Estimated by a model fitted to DFT

Q: What does ML-HSE06 give for S on O's site next to interstitial Fe in α-quartz SiO2 in P3221 (remark: shallow levels aren't counted)?
A: The (-1/0) charge transition level above the VBM is 7.43 eV.

Task: estimate the estimated HSE06 result for a pair made of the Cu interstitial and a Mo-for-Hf substitution (Cu_i–Mo_Hf) in monoclinic hafnium(IV) oxide in P21/c (remark: shallow levels aren't counted).
Answer: (+1/+2) charge transition level above the VBM 2.98 eV

Q: What does surrogate HSE06 give for Si on O's site next to a vacancy of Zr in monoclinic ZrO2 in P21/c (remark: shallow levels aren't counted)?
A: The (-1/0) charge transition level above the VBM is 3.53 eV.

Task: estimate the ML-predicted HSE06 result for a pair made of a Zr-for-Al substitution and an As-for-Al substitution (Zr_Al–As_Al) in aluminium nitride (AlN) (remark: shallow levels aren't counted).
Answer: (+1/+3) charge transition level above the VBM 2.39 eV

Task: estimate the ML-estimated HSE06 result for P on Ge's site next to interstitial K in α-quartz GeO2 in P3121 (remark: shallow levels aren't counted).
Answer: (0/+2) charge transition level above the VBM 3.67 eV

Task: estimate the surrogate HSE06 result for a pair made of the H interstitial and a Re-for-Al substitution (H_i–Re_Al) in α-aluminum(III) oxide (remark: shallow levels aren't counted).
Answer: (-1/0) charge transition level above the VBM 5.44 eV

Task: estimate the estimated HSE06 result for a pair made of the Cu interstitial and substitutional Ge (Cu_i–Ge_C) in cubic carbon (C) in Fd-3m (remark: shallow levels aren't counted).
Answer: (-1/0) charge transition level above the VBM 4.21 eV

Task: estimate the ML-estimated HSE06 result for a pair made of substitutional S and substitutional Ag (S_Si–Ag_Si) in elemental silicon (Si) (remark: shallow levels aren't counted).
Answer: (-1/0) charge transition level above the VBM 0.94 eV

Task: estimate the ML-HSE06 result for a pair made of the Li interstitial and a N-for-O substitution (Li_i–N_O) in wurtzite beryllium monoxide in P63mc (remark: shallow levels aren't counted).
Answer: (0/+1) charge transition level above the VBM 1.7 eV

Q: What does ML-HSE06 give for a pair made of an Al-for-Ca substitution and an Al-for-Ca substitution (Al_Ca–Al_Ca) in α-calcium difluoride (remark: shallow levels aren't counted)?
A: The (0/+2) charge transition level above the VBM is 7.69 eV.

Task: estimate the ML-HSE06 result for Zn on W's site next to interstitial F in 2H-WSe2 in P63/mmc (remark: shallow levels aren't counted).
Answer: (-1/0) charge transition level above the VBM 0.12 eV

Q: What does estimated HSE06 give for a pair made of a C-for-In substitution and a Br-for-O substitution (C_In–Br_O) in bixbyite diindium trioxide in Ia-3 (remark: shallow levels aren't counted)?
A: The (+4/+5) charge transition level above the VBM is 0.01 eV.